ML estimates for materials that may not exist (not first-principles results):

VSe₂–1L MoSSe (S side down) interface by ML-r2SCAN+rVV10 with HSE06 band edges (remark: this method failed a lab check) → n-SBH 0.77 eV
Hf₂KCo₃ (R3̄m) by ML-r2SCAN meta-GGA → free-carrier plasma frequency 2.82 eV
film of hexagonal Ru(101̄0) on cubic SrTiO₃(100), coincidence cell 4 by ML-r2SCAN+rVV10 (remark: this method failed a lab check) → ideal work of separation (W_sep) 2.20 J/m²
C₃₁H₂₆As₂O₄S₂ (P1) by ML-r2SCAN+rVV10 → hole effective mass 13.2 m_e
LiTi₂N₃(0 1 3) slab (Immm) by ML-r2SCAN meta-GGA → VBM depth below vacuum 4.68 eV
SrCo₂Ga₅ (Immm) by ML-r2SCAN meta-GGA → free-carrier plasma frequency 3.49 eV
Sm₂Sc₂Zn(0 1 1) slab (Immm) by ML-r2SCAN meta-GGA → work function φ 3.06 eV
MgZr₄S₄ (I4/m), neutral S monovacancy (V_S), S-rich chemical potentials by ML-r2SCAN meta-GGA → E_f 4.19 eV
TlBiSeS (R3m) by ML-r2SCAN+rVV10 → electron band mass 0.181 m_e
C2/c Cu6Sn5(110) on P63/mcm Zr5Si3(10-11) by ML-r2SCAN+rVV10 (remark: this method failed a lab check) → ideal work of separation (W_sep) 2.96 J/m²
NiSi₂(111)–1L GaTe interface by ML-r2SCAN+rVV10 with HSE06 band edges (remark: this method failed a lab check) → n-SBH 0.91 eV
melt-quenched amorphous silicon zinc oxide (Zn/(Si+Zn) = 0.11) by ML-r2SCAN meta-GGA (remark: a learned potential made the glass) → total dielectric constant (electronic + ionic) 4.34
SrGe2O4 (P21/c), (31-2) surface, from the bulk band edges by ML-HSE06 hybrid DFT → VBM depth below vacuum 6.56 eV
Ca₆MnV₂H₃O₁₅ (Cmc2₁) by ML-r2SCAN meta-GGA → ΔHf -2.65 eV atom⁻¹
V₄Cu₁₂Te₇SeS₈ (Cmm2), Te monovacancy (v_Te), growth conditions giving the lowest defect formation energy by ML-r2SCAN with HSE06 band edges (remark: further charges may be stable) → ΔHf (EF = E_VBM + Eg/2) 2.64 eV
PtNi₄Be (P4/mnc) by ML-r2SCAN meta-GGA → modulus of rigidity (G) 93 GPa